{"formula": "ZnAg4Ge7", "sg": "P-3m1", "xc": "ML-r2SCAN", "reflectance at a wavelength of 633 nm [%]": 70.3}
{"formula": "PtPd17Cu3Zn2Mg", "sg": "Cmmm", "xc": "ML-r2SCAN", "reflectance at a wavelength of 633 nm [%]": 68.0}
{"formula": "SnSc6Te3S2", "sg": "C2/m", "xc": "ML-r2SCAN", "reflectance at a wavelength of 633 nm [%]": 39.5}
{"formula": "Cu2Ni5Te", "sg": "I4/mmm", "xc": "ML-r2SCAN", "reflectance at a wavelength of 633 nm [%]": 64.2}
{"formula": "SnPt2BaGe", "sg": "P4/nmm", "xc": "ML-r2SCAN", "reflectance at a wavelength of 633 nm [%]": 62.3}
{"formula": "Ag2Pt3Pd", "sg": "P4/mmm", "xc": "ML-r2SCAN", "reflectance at a wavelength of 633 nm [%]": 69.8}
{"formula": "La3Pd5Zn", "sg": "I4/mmm", "xc": "ML-r2SCAN", "reflectance at a wavelength of 633 nm [%]": 48.2}
{"formula": "Sn4Cu", "sg": "Ccce", "xc": "ML-r2SCAN", "reflectance at a wavelength of 633 nm [%]": 80.6}
{"formula": "Ti4VPd3", "sg": "P4/mmm", "xc": "ML-r2SCAN", "reflectance at a wavelength of 633 nm [%]": 56.2}
{"formula": "La2CaRh4Sn3", "sg": "P-4m2", "xc": "ML-r2SCAN", "reflectance at a wavelength of 633 nm [%]": 48.6}
{"formula": "Ga2Pd5La2", "sg": "Ibam", "xc": "ML-r2SCAN", "reflectance at a wavelength of 633 nm [%]": 52.7}
{"formula": "Cu4Pd2Au3", "sg": "C2/m", "xc": "ML-r2SCAN", "reflectance at a wavelength of 633 nm [%]": 63.7}
{"formula": "Ni8RhY3", "sg": "R3m", "xc": "ML-r2SCAN", "reflectance at a wavelength of 633 nm [%]": 62.2}
{"formula": "AuPd4CuIn6La6", "sg": "I-4m2", "xc": "ML-r2SCAN", "reflectance at a wavelength of 633 nm [%]": 57.0}
{"formula": "Mg2Ag9Ba", "sg": "R-3m", "xc": "ML-r2SCAN", "reflectance at a wavelength of 633 nm [%]": 82.7}
{"formula": "Al5Zn2Ag2", "sg": "P-1", "xc": "ML-r2SCAN", "reflectance at a wavelength of 633 nm [%]": 79.6}
{"formula": "AlInSc2", "sg": "I4/mmm", "xc": "ML-r2SCAN", "reflectance at a wavelength of 633 nm [%]": 48.2}
{"formula": "SiRu4Zn2Ge", "sg": "P4/mmm", "xc": "ML-r2SCAN", "reflectance at a wavelength of 633 nm [%]": 33.9}
{"formula": "Mn3Zn2Al8", "sg": "Cmmm", "xc": "ML-r2SCAN", "reflectance at a wavelength of 633 nm [%]": 57.5}
{"formula": "Ga2BaCu2", "sg": "P-31m", "xc": "ML-r2SCAN", "reflectance at a wavelength of 633 nm [%]": 57.0}
{"formula": "Hg8Sn2Nb", "sg": "C2/m", "xc": "ML-r2SCAN", "reflectance at a wavelength of 633 nm [%]": 67.4}
{"formula": "Ga5Ir3Sr2", "sg": "Ibam", "xc": "ML-r2SCAN", "reflectance at a wavelength of 633 nm [%]": 51.4}
{"formula": "AgIr4Sc5", "sg": "P4/mmm", "xc": "ML-r2SCAN", "reflectance at a wavelength of 633 nm [%]": 63.7}
{"formula": "InMnLa2S5", "sg": "P-3m1", "xc": "ML-r2SCAN", "reflectance at a wavelength of 633 nm [%]": 19.8}
{"formula": "PdMgCa", "sg": "P-62m", "xc": "ML-r2SCAN", "reflectance at a wavelength of 633 nm [%]": 76.8}
{"formula": "In3Zn3Nb4Ti5", "sg": "P4/mmm", "xc": "ML-r2SCAN", "reflectance at a wavelength of 633 nm [%]": 56.7}
{"formula": "Ta4CTe5", "sg": "C2/m", "xc": "ML-r2SCAN", "reflectance at a wavelength of 633 nm [%]": 43.0}
{"formula": "Pd5ZrSi", "sg": "P4/mmm", "xc": "ML-r2SCAN", "reflectance at a wavelength of 633 nm [%]": 58.4}
{"formula": "GaCu2YGe", "sg": "P4/nmm", "xc": "ML-r2SCAN", "reflectance at a wavelength of 633 nm [%]": 49.5}
{"formula": "NbGe5", "sg": "Pmma", "xc": "ML-r2SCAN", "reflectance at a wavelength of 633 nm [%]": 57.5}
{"formula": "CaRh5La6", "sg": "Cmmm", "xc": "ML-r2SCAN", "reflectance at a wavelength of 633 nm [%]": 50.1}
{"formula": "Ru2Y3Ge4", "sg": "C2/m", "xc": "ML-r2SCAN", "reflectance at a wavelength of 633 nm [%]": 47.1}